Machine-learning estimates, not calculations

Task: estimate the surrogate r2SCAN+rVV10 result for the orthorhombic Fe₃C(010)/tetragonal Ni₃P(101) interface.
Answer: work of separation 4.5 J/m2

Q: What does surrogate r2SCAN+rVV10 give for the cubic Ni₃Ge(111)/hexagonal Na₃P(0001) interface (remark: this method failed a lab check: work of separation)?
A: The work of separation is 0.9 J/m2.

Q: What does surrogate r2SCAN+rVV10 give for the CoAl(110)/Ni₂Si(210) (Co2Si type) interface (remark: this method has passed no lab check, and failed one on pairs that react)?
A: The work of separation is 3.9 J/m2.

Task: estimate the surrogate r2SCAN+rVV10 result for the hexagonal Ti₂AlN(0001)/trigonal Ta₂N(101̄0) interface.
Answer: work of separation 4.4 J/m2

Q: What does surrogate r2SCAN+rVV10 give for the orthorhombic BiGaO₃(010)/rhombohedral ZnPtF₆(011̄2) interface?
A: The work of separation is 0.4 J/m2.

Task: estimate the surrogate r2SCAN+rVV10 result for the orthorhombic CaAg(001)/orthorhombic RuB₂(110) interface.
Answer: work of separation 2.5 J/m2

Task: estimate the surrogate r2SCAN+rVV10 result for the tetragonal In(110)/cubic VTc(110) interface.
Answer: work of separation 2.9 J/m2

Q: What does surrogate r2SCAN+rVV10 give for Pm-3n V3Si(110) on R3m Ga3PO7(11-20) (remark: this method failed a lab check: work of separation)?
A: The work of separation is 3.8 J/m2.

Task: estimate the surrogate r2SCAN+rVV10 result for the cubic LaSe(100)/cubic ScPd₃(100) interface.
Answer: work of separation 2.5 J/m2

Q: What does surrogate r2SCAN+rVV10 give for the hexagonal Cr₂AlC(0001)/orthorhombic BaCu₂Se₂(001) interface (remark: this method failed a lab check: work of separation)?
A: The work of separation is 2.9 J/m2.

Task: estimate the surrogate r2SCAN+rVV10 result for the trigonal SrMg₂Bi₂(0001)/hexagonal CaAgP(101̄0) interface.
Answer: work of separation 1.3 J/m2

Q: What does surrogate r2SCAN+rVV10 give for the cubic Ba₂MgWO₆(100)/tetragonal InGaP₂(001) [zincblende (100)] interface?
A: The work of separation is 1.5 J/m2.

Q: What does surrogate r2SCAN+rVV10 give for the orthorhombic FeAl₆(111)/cubic BaTe(100) interface (remark: this method failed a lab check: work of separation)?
A: The work of separation is 0.7 J/m2.

Task: estimate the surrogate r2SCAN+rVV10 result for Au(111) on Nb2C(01−11) (anti-CdI2 structure) (remark: this method has passed no lab check, and failed one on pairs that react).
Answer: work of separation 3 J/m2

Task: estimate the surrogate r2SCAN+rVV10 result for the rhombohedral GeTe(112̄0)/cubic PbS(111) interface.
Answer: work of separation 0.3 J/m2

Q: What does surrogate r2SCAN+rVV10 give for the tetragonal Pd₄S(001)/cubic YZn(100) interface?
A: The work of separation is 4.9 J/m2.